Machine-learned estimates follow: all values approximate what the named method would give, and none is a calculation or measurement. Some random noise has been added.

According to ML-HSE06, the neutral-pair binding energy (positive when the pair is more stable than its separate neutral parts) for Li on the Hf sublattice next to F on the O sublattice in polar orthorhombic HfO2 equals 5.5 eV.
Result for the nearest-neighbour configuration of Cr at an interstitial site and a single Fe atom replacing C in diamond, ML-HSE06 level, neutral-pair binding energy: about 4.63 eV.
The ML-HSE06 result for the defect-pair binding energy of the Cl_i defect in the first coordination shell of one Mn atom in an interstitial position in MgO (Fm-3m) (remark: all defects neutral) is about 7.1 eV.
What does ML-HSE06 give for the pair binding energy of a defect pair in GaN (P63mc) with B on the Ga sublattice next to Mo substituting for Ga (remark: all defects neutral)? about 0.9 eV.
The pairing energy (isolated neutral defects minus neutral pair, positive if bound) for H substituting for Te directly beside La substituting for Zn in zinc-blende ZnTe, according to ML-HSE06, is 1.5 eV.
The value we adopt for the ML-HSE06 pair binding energy (neutral charge states, negative if unbound) of the 1NN complex of the Zr_i defect with N occupying one O site in SiO2 is 5.9 eV.
Within ML-HSE06, the neutral-pair binding energy for the nearest-neighbour pair of interstitial Cu and a single N atom replacing O in bixbyite Sc2O3 comes to 3.9 eV.
Property: pairwise binding energy; system: one Bi atom in place of a host In atom immediately neighbouring S at an interstitial site in InP (remark: all defects neutral); ML-HSE06 value: 0.81 eV.
The entry for Ni at a site normally held by La paired with substitutional Se on the O site at nearest-neighbour distance in La2O3 records the ML-HSE06 pair stabilization energy (energy saved by combining two neutral defects into a neutral complex) as about 1.0 eV.
For the binding energy (cost of moving the two defects far apart, all species neutral) for hafnon, HfSiO4 containing P on the O sublattice and F substituting for O as nearest neighbours, the ML-HSE06 value is 4.1 eV.
The neutral complex binding energy obtained with ML-HSE06 for Na at an interstitial site immediately neighbouring one C atom in an interstitial position in wurtzite GaN is 2.55 eV.
As for an interstitial H atom and one Sb atom in place of a host As atom on neighbouring sites in zinc-blende BAs (remark: all defects neutral), the pair binding energy with ML-HSE06 comes out at 0.6 eV.
The ML-HSE06 data give the association energy (energy released on pairing, with all species neutral) for the V_Mo defect and a vacant Te site side by side in monolayer MoTe2 as about 1.9 eV.
If you need the binding energy (neutral pair relative to its separate neutral parts, positive if bound) for cuprite Cu2O with a single Pt interstitial sitting right next to the N interstitial, ML-HSE06 gives 2.9 eV.
ML-HSE06 | O occupying one Se site directly beside one Ni atom adsorbed on the sheet in monolayer MoSe2 | binding energy (neutral pair relative to its separate neutral parts, positive if bound) | about 0.6 eV
We report the ML-HSE06 defect-defect binding energy for the C-on-In substitution in the first coordination shell of the Te_As substitutional defect in InGaAs2 (remark: all defects neutral) as 0.6 eV.
